Machine-learning estimates, not calculations

ML-estimated HSE06 gives I in interstitial configuration [+3] in Ge (diamond-cubic) an activation energy for migration of 1.99 eV. ML-HSE06 gives Nb substituting for Zn adjacent to substitutional N on the Se site in cubic ZnSe a binding energy (positive if they attract) (Fermi level at mid-gap) of 0.82 eV. ML-predicted r2SCAN predicts that substitutional F on the Si sublattice diffusing with a Si vacancy carrying total charge +1 in SiC (4H) has a migration barrier of 6.78 eV. ML-predicted r2SCAN gives Ni in interstitial configuration with charge +3 in ZrO2 (monoclinic) a long-range migration barrier of 3.31 eV. ML-estimated HSE06 predicts that Fe on Al's site next to interstitial Na in wurtzite AlN has a charge-neutral pair binding energy of 3.23 eV. surrogate HSE06 gives Sc substituting for Hf next to substitutional As on the O site in monoclinic HfO2 a pair binding energy (As_O(+1) + Sc_Hf(-1) → As_O–Sc_Hf(0)) of 0.64 eV. ML-predicted HSE06 predicts that the first-neighbour pair formed by a single Al atom replacing Hf and W substituting for Hf in HfZrO4 (space group Pc) (an ordered alloy) (remark: shallow levels aren't counted) has a ε(-2/-4) − E_V of 5.08 eV. estimated HSE06 predicts that the N_As-Na_i complex in zinc-blende GaAs (space group F-43m) (remark: shallow levels aren't counted) has a transition level for +1/-1 relative to the VBM of 1.22 eV. ML-predicted r2SCAN predicts that the Al interstitial in charge state +1 in Ga2O3 (space group C2/m) (β-phase) has a migration barrier of 1.33 eV. ML-predicted HSE06 predicts that a La_B substitution next to a N vacancy in h-BN has a stabilization energy of the pair in La_B(0) + v_N(+1) → La_B–v_N(+1) of 3.95 eV. surrogate r2SCAN gives interstitially diffusing N [-1] in InP (space group F-43m) (zinc-blende) a migration barrier of 1.43 eV. surrogate HSE06 gives a nearest-neighbor pair of carbon in place of one scandium atom and aluminum in place of one scandium atom in bixbyite Sc2O3 an energy lowering upon pairing, Al_Sc(+1) + C_Sc(+2) → Al_Sc–C_Sc(+3) of 0.38 eV. estimated HSE06 predicts that the nearest-neighbour configuration of the N-on-Ga substitution and La at a site normally held by Ga in wurtzite GaN (remark: shallow levels aren't counted) has a transition level above valence band (+1/0) of 1.71 eV. estimated HSE06 gives the nearest-neighbour configuration of an extra Mn atom between lattice sites and F at a site normally held by O in θ-Al2O3 a binding energy of the pair in charge state 0 of 1.26 eV. ML-HSE06 predicts that the Fe_Ga-Hf_In pair in In0.5Ga0.5As, with In and Ga in alternate (001) planes (the real alloy is mostly random) has a complex binding energy, Fe_Ga(-1) + Hf_In(+1) → Fe_Ga–Hf_In(0) of 0.34 eV. surrogate HSE06 predicts that Nb(i) [0] in Si3N4 (space group P63/m) (β-phase) has a diffusion barrier of 0.95 eV. ML-predicted HSE06 predicts that a Cl interstitial beside a Ge_Si substitution in diamond cubic Si (space group Fd-3m) (remark: shallow levels aren't counted) has a transition level above valence band (+1/0) of 1.07 eV. surrogate HSE06 gives substitutional Na on the Si site adjacent to N on the O sublattice in α-quartz SiO2 a binding energy associated with N_O(0) + Na_Si(+1) → N_O–Na_Si(+1) of 3.99 eV. ML-estimated HSE06 predicts that Si on Mo's site next to Ti on Mo's site in 2H-MoS2 (space group P63/mmc) (remark: shallow levels aren't counted) has a -1/-2 level relative to the VBM of 0.59 eV. ML-HSE06 gives lithium replacing a zinc atom paired with a Zn_i interstitial in wurtzite ZnO a complex binding energy, Li_Zn(-1) + Zn_i(+2) → Li_Zn–Zn_i(+1) of 2.31 eV. ML-predicted HSE06 predicts that the Li_i defect as a nearest neighbour of a single Zn atom replacing In in c-In2O3 has an equilibrium binding energy at the host's own trapped hole's level of -0.1 eV. ML-estimated HSE06 predicts that Hf at an In site beside substitutional Be on the Zn sublattice in InGaZnO4 (space group P2/m) (an ordered alloy) has a binding energy (positive if they attract) (Fermi level at mid-gap) of 0.1 eV. estimated HSE06 gives the Cl_O-Na_Sn pair in rutile SnO2 (space group P42/mnm) (remark: shallow levels aren't counted) a transition level above valence band (-1/-2) of 1.61 eV.